Predictions of a model fitted to DFT.

When the (10-10) surface plane of hexagonal TbTa7O19 (space group P-6c2, No. 188) is calculated with ML-r²SCAN, the specific surface energy is 1.26 J/m².

When the (211) surface of MnCd3Ge2Mo (space group Pm-3m) is calculated with ML-r²SCAN, the specific surface energy is 0.87 J/m².

We ran ML-r²SCAN on the (3 3 1) surface plane of cubic Fe2CoZr (space group F-43m, No. 216) and found that its specific surface energy is 2.23 J/m².

We ran ML-r²SCAN on the (1 0 0) surface plane of monoclinic Th3Si2 (space group P21/c, No. 14) and found that its specific surface energy is 1.23 J/m².

When the (10-10) surface of ZnB2O4 (space group P63) is calculated with ML-r²SCAN, the specific surface energy is 1.17 J/m².

When the (100) surface of AlGa15N16 (space group Im-3m) is calculated with ML-r²SCAN, the specific surface energy is 1.06 J/m².

When the (3 1 1) surface plane of cubic Zr8C (space group Fm-3m, No. 225) is calculated with ML-r²SCAN, the specific surface energy is 1.81 J/m².

We ran ML-r²SCAN on the (1 3 -1) surface plane of monoclinic Tb5Ag3Ge3H2S16 (space group Cc, No. 9) and found that its specific surface energy is 0.49 J/m².

We ran ML-r2SCAN+rVV10 on the (11-1) surface of TmLuCl6 (space group C2) and found that its specific surface energy is 0.23 J/m².

When the (2 1 3) surface plane of tetragonal HgSnAs2 (space group I-42d, No. 122) is calculated with ML-r²SCAN, the specific surface energy is 0.49 J/m².

We ran ML-r²SCAN on the (3 1 1) surface plane of cubic Au2HfAl (space group Fm-3m, No. 225) and found that its specific surface energy is 1.37 J/m².

When the (501) surface of AlH3 (space group Pnnm) is calculated with ML-r²SCAN, the specific surface energy is 0.45 J/m².

We ran ML-r²SCAN on the (212) surface of InMg2VO6 (space group Pnma) and found that its specific surface energy is 1.11 J/m².

We ran ML-r²SCAN on the (001) surface of SrAs2 (space group I4122) and found that its specific surface energy is 0.50 J/m².

We ran ML-r²SCAN on the (102) surface of CaY2Se4 (space group Pnma) and found that its specific surface energy is 0.65 J/m².

When the (10-12) surface of Li2SBr6 (space group P-31m) is calculated with ML-r2SCAN+rVV10, the specific surface energy is 0.19 J/m².